InAsP (P fraction 0.4375)/In$_{0.125}$Al$_{0.0625}$Ga$_{0.8125}$Sb heterojunction on InP(110) / ML-HSE06 with spin–orbit coupling (remark: this method failed a lab check) / electron barrier from the first layer into the second 0.55 eV
AlGaN (Al fraction 0.9375)/MgO heterojunction on GaN(10$\bar{1}$0) / ML-HSE06 with spin–orbit coupling (remark: this method failed a lab check) / electron barrier from the first layer into the second -0.11 eV
AlAs/SiGe (Ge fraction 0.59375) heterojunction on GaAs(001) / ML-HSE06 with spin–orbit coupling (remark: this method failed a lab check) / electron barrier from the first layer into the second -0.12 eV
In$_{0.125}$Al$_{0.1875}$Ga$_{0.6875}$As$_{0.5625}$P$_{0.4375}$/AlP heterojunction on Al$_{0.8125}$Ga$_{0.1875}$P(110) / ML-HSE06 with spin–orbit coupling (remark: this method failed a lab check) / electron barrier from the first layer into the second -0.34 eV
In0.5Al0.5P/Cd0.625Mg0.375S0.6875Se0.3125 on InP(110) / ML-HSE06 with spin–orbit coupling (remark: this method failed a lab check) / electron barrier from the first layer into the second -0.33 eV
InAsP (P fraction 0.9375)/GaAsSb (Sb fraction 0.25) heterojunction on GaAs(001) / ML-HSE06 with spin–orbit coupling (remark: this method failed a lab check) / electron barrier from the first layer into the second 0.20 eV
Zn0.5625Cd0.4375Se/Hg0.3125Cd0.5625Mg0.125S on Zn0.625Cd0.375Se(001) / ML-HSE06 with spin–orbit coupling (remark: this method failed a lab check) / electron barrier from the first layer into the second -0.53 eV
GaAsSb (Sb fraction 0.5)/AlGaAs (Al fraction 0.4375) heterojunction on GaAs(001) / ML-HSE06 with spin–orbit coupling (remark: this method failed a lab check) / electron barrier from the first layer into the second 0.15 eV
HgZnSe (Hg fraction 0.625)/GaSb heterojunction on InP(110) / ML-HSE06 with spin–orbit coupling (remark: this method failed a lab check) / electron barrier from the first layer into the second 1.08 eV
In$_{0.1875}$Al$_{0.0625}$Ga$_{0.75}$Sb/In$_{0.25}$Al$_{0.75}$As$_{0.4375}$Sb$_{0.5625}$ heterojunction on In$_{0.75}$Al$_{0.25}$As(001) / ML-HSE06 with spin–orbit coupling (remark: this method failed a lab check) / electron barrier from the first layer into the second 0.24 eV
InAs/InAsP (P fraction 0.8125) heterojunction on GaAs(001) / ML-HSE06 with spin–orbit coupling (remark: this method failed a lab check) / electron barrier from the first layer into the second 0.39 eV
AlGaAs (Al fraction 0.8125)/InAlAs (In fraction 0.125) heterojunction on InP$_{0.75}$Sb$_{0.25}$(001) / ML-HSE06 with spin–orbit coupling (remark: this method failed a lab check) / electron barrier from the first layer into the second 0.06 eV
In0.5Ga0.5P/Zn0.75Cd0.25S0.8125Te0.1875 on InP(001) / ML-HSE06 with spin–orbit coupling (remark: this method failed a lab check) / electron barrier from the first layer into the second 0.03 eV
AlAs/InGaAs (In fraction 0.9375) heterojunction on Ge(110) / ML-HSE06 with spin–orbit coupling (remark: this method failed a lab check) / electron barrier from the first layer into the second -0.67 eV
In$_{0.1875}$Al$_{0.1875}$Ga$_{0.625}$As/Al$_{0.75}$Ga$_{0.25}$As$_{0.3125}$Sb$_{0.6875}$ heterojunction on InP(110) / ML-HSE06 with spin–orbit coupling (remark: this method failed a lab check) / electron barrier from the first layer into the second 0.66 eV
GaAs/Al0.25Ga0.75P on GaAs(001) / ML-HSE06 with spin–orbit coupling (remark: this method failed a lab check) / electron barrier from the first layer into the second -0.02 eV
AlGaSb (Al fraction 0.5)/InGaAs (In fraction 0.3125) heterojunction on GaSb(001) / ML-HSE06 with spin–orbit coupling (remark: this method failed a lab check) / electron barrier from the first layer into the second -1.22 eV
In$_{0.125}$Al$_{0.0625}$Ga$_{0.8125}$As/In$_{0.25}$Al$_{0.625}$Ga$_{0.125}$P heterojunction on InP(001) / ML-HSE06 with spin–orbit coupling (remark: this method failed a lab check) / electron barrier from the first layer into the second 0.31 eV
InGaAs (In fraction 0.25)/Hg$_{0.1875}$Zn$_{0.1875}$Mg$_{0.625}$S heterojunction on InP(001) / ML-HSE06 with spin–orbit coupling (remark: this method failed a lab check) / electron barrier from the first layer into the second 0.45 eV
GaAsP (P fraction 0.0625)/In$_{0.375}$Al$_{0.4375}$Ga$_{0.1875}$P heterojunction on GaAs(001) / ML-HSE06 with spin–orbit coupling (remark: this method failed a lab check) / electron barrier from the first layer into the second 0.09 eV
Ge/In$_{0.5}$Al$_{0.5}$As$_{0.75}$P$_{0.25}$ heterojunction on Ge(110) / ML-HSE06 with spin–orbit coupling (remark: this method failed a lab check) / electron barrier from the first layer into the second 0.08 eV
In$_{0.125}$Ga$_{0.875}$As$_{0.1875}$Sb$_{0.8125}$/InAlP (In fraction 0.9375) heterojunction on AlAs$_{0.375}$Sb$_{0.625}$(001) / ML-HSE06 with spin–orbit coupling (remark: this method failed a lab check) / electron barrier from the first layer into the second -0.15 eV
In$_{0.8125}$Ga$_{0.1875}$As$_{0.375}$P$_{0.625}$/Al$_{0.3125}$Ga$_{0.6875}$As$_{0.75}$Sb$_{0.25}$ heterojunction on InP(001) / ML-HSE06 with spin–orbit coupling (remark: this method failed a lab check) / electron barrier from the first layer into the second 0.40 eV
In$_{0.4375}$Al$_{0.4375}$Ga$_{0.125}$As$_{0.25}$P$_{0.75}$/InGaAs (In fraction 0.4375) heterojunction on InP(001) / ML-HSE06 with spin–orbit coupling (remark: this method failed a lab check) / electron barrier from the first layer into the second -0.69 eV